Surrogate-model predictions

Fd-3m Si(110) on P3121 Se(10-10) / ML-r2SCAN+rVV10 / work of separation (WoS): 1.39 J m⁻²
rhombohedral PdCoO2 (01-12)/orthorhombic BaGeO3 (001) / ML-r2SCAN+rVV10 (remark: this method failed a lab check: work of separation) / work of separation (WoS): 0.8 J m⁻²
hexagonal YGa2 (10-11)/orthorhombic ScGe (010) / ML-r2SCAN+rVV10 / work of separation (WoS): 1.86 J m⁻²
β-Ta2N (0001)/MAX-phase Ti2GaN (0001) / ML-r2SCAN+rVV10 / work of separation (WoS): 6.79 J m⁻²